Estimated by a model fitted to DFT

SiO2 in P3221, N migration by the interstitial mechanism, α-quartz, charge +1 | ML-r2SCAN | hopping barrier for long-range diffusion 1.58 eV
polar orthorhombic HfO2, S_i in the 0 charge state | ML-predicted HSE06 | long-range migration barrier 0.99 eV
TiSi2, W_Si + V_Si complex, C54 | ML-predicted r2SCAN | migration energy 1.78 eV
Cu2O, interstitially diffusing Pd with charge +2, cuprite | ML-estimated r2SCAN | migration barrier 0.83 eV
In2O3 in Ia-3, As migration by the vacancy mechanism, bixbyite, on O's site, paired with a vacancy of O, charge +1 | surrogate r2SCAN | migration barrier 2.54 eV
SnO in P4/nmm, substitutional I on the O sublattice diffusing with a O vacancy with charge +3, tetragonal | ML-r2SCAN | activation energy for migration 1.79 eV
Ge in Fd-3m, I migration by the interstitial mechanism, diamond-cubic, charge +1 | ML-predicted HSE06 | migration barrier 1.69 eV
TiO2, Mn_i carrying total charge +2, rutile | ML-predicted r2SCAN | hopping barrier for long-range diffusion 0.84 eV